Rough figures, taken from calculations and perturbed at random

crystal; space group; system; theory; remark; result
α-quartz SiO2; -; C on O's site next to interstitial Li; approximate HSE06; "the host may rearrange around C_O–Li_i(+3); C_O–Li_i(+3) may not be converged; C_O–Li_i(+1) is lower with its parts further apart"; ε(+3/+1) − E_V 1.07 eV
monoclinic HfO2; -; nearest-neighbor pair of an extra, interstitial nitrogen atom and tantalum substituting for hafnium; approximate HSE06; "Ta_Hf–N_i can rearrange into a lower defect; N_i can rearrange into a lower defect"; pair binding energy at total charge +4 -0.36 eV
monoclinic ZrO2; -; Ga in place of one Zr atom next to Mg in place of one Zr atom; approximate HSE06; -; energy gain upon Ga_Zr(-1) + Mg_Zr(-2) → Ga_Zr–Mg_Zr(-3) 0.17 eV
CaF2; Fm-3m; missing calcium atom; approximate HSE06; the host may rearrange around v_Ca(0); 0/-1 level relative to the VBM 2.29 eV
α-Al2O3; -; nearest-neighbour pair of Ca substituting for Al and the Ca-on-Al substitution; approximate HSE06; the host may rearrange around Ca_Al–Ca_Al(+2); binding energy of the pair in charge state +2 0.64 eV
hexagonal La2O3; P-3m1; Al_La-Hf_La complex; approximate HSE06; -; equilibrium binding energy at mid-gap 0.49 eV
zinc-blende AlAs; F-43m; vacancy on the As sublattice adjacent to the H_i defect; approximate HSE06; -; transition level below conduction band (-1/-2) 0.13 eV
Si2N2O; -; Zn on interstitial sites carrying total charge 0, orthorhombic; approximate r2SCAN; -; kinetic barrier to long-range diffusion (along [0 0 1]) 1.11 eV
bixbyite Y2O3; -; Al replacing an Y atom; approximate HSE06; -; transition level for +2/+1 relative to the VBM 0.29 eV
diamond; -; vacant C site paired with a vacancy on the C site; approximate HSE06; -; position of the +2/+1 level above the VBM 0.59 eV
rutile SnO2; -; interstitial Li atoms in charge state +1; approximate r2SCAN; -; kinetic barrier to long-range diffusion (along [0 0 1]) 0.2 eV
beta-Ga2O3; C2/m; complex of a Fe atom occupying a Ga site and N substituting for O; approximate HSE06; -; +1/0 level below the conduction band minimum 2.66 eV